Machine-learned estimates follow: all values approximate what the named method would give, and none is a calculation or measurement. Some random noise has been added.

For the Pb(001)/WO2(111) (tugarinovite structure) junction incorporating N at a dose of 3.6e14 cm^-2 (remark: not checked against measurements), we find the ML-r2SCAN relaxed work of adhesion to be 0.7 J/m2.
For the interstitial trapping energy of the Cl_i defect bound to a dopant-vacancy complex of composition S3V in germanium (remark: all defects neutral), ML-HSE06 yields 3.0 eV.
Note that the ML-r2SCAN segregation energy (negative when the best interface site is more stable than a site inside the semiconductor) for a single S interstitial at the boundary between Ge(110) and a film of CoSi2 (remark: an idealized interface) is about -1.1 eV.
ML-HSE06 puts the defect binding energy (pair and separate parts all uncharged, positive means bound) for the 1NN complex of the W_Ti substitutional defect with one As atom in place of a host Ti atom in TiO2 (P42/mnm) at about 1.99 eV.
The ML-r2SCAN+rVV10 number for the interfacial work of separation (both surfaces relaxed, impurity retained by the one that binds it more strongly) of a film of Sn(100) on ZrSiO4(101) (zircon structure) with N at a dose of 5.7e14 cm^-2 at the interface (remark: this method failed a lab check: a work of adhesion's change between two substrates) is about 1.5 J/m2.
For the Ir(111)/ilmenite-type ZnTiO3(0001) boundary decorated with S at a coverage of 1/2 ML (remark: not checked against measurements), ML-r2SCAN gives the relaxed work of adhesion as 0.2 J/m².
Result for H substituting for Se directly beside the Zn adatom in monolayer MoSe2, ML-HSE06 level, pair dissociation energy (energy needed to split the neutral pair into isolated neutral defects): about 1.8 eV.
At the ML-r2SCAN+rVV10 level, the work of separation after relaxation for LiNbO3(11-20) (lithium niobate structure) covered first with 2.4e14 O atoms per square centimetre and then with Pb(001) (remark: this method failed a lab check: a work of adhesion's change between two substrates) is 0.8 J/m².
Going by ML-r2SCAN, the interfacial segregation energy (energy at the preferred interface site, taking the semiconductor interior as zero) for interstitial Mo at the interface of EuSi2 on Si(110) (remark: an idealized interface) should be about -2.9 eV.
For an overlayer of Os(0001) on PbF2(110) (fluorite structure) with O at 0.33 monolayer coverage at the buried interface (remark: this method failed a lab check: a work of adhesion's change between two substrates), the relaxed work of separation (impurity left on the energetically preferred surface) expected from ML-r2SCAN+rVV10 is 0.5 J/m2.
The segregation energy (best interface site versus semiconductor bulk, negative values favour pile-up) that ML-r2SCAN assigns to the Yb/Ge(110) interface with the Na interstitial (remark: an idealized interface) is about -1.85 eV.
The value we adopt for the ML-HSE06 pairing energy (isolated neutral defects minus neutral pair, positive if bound) of the Ni interstitial in the first coordination shell of interstitial B in tetragonal SrTiO3 is 0.3 eV.
Method: ML-HSE06; property: trap binding energy (last interstitial only, all species neutral, positive if trapped); structure: the complex formed when the Cu interstitial joins a dopant-vacancy complex of composition As2V in Si; value: 3.2 eV.
Entry for one Cr atom in an interstitial position and the Te_Ge substitutional defect in adjacent positions in the germanium lattice: ML-HSE06 binding energy (drop in energy from two distant neutral defects to one neutral pair) = 0.7 eV.
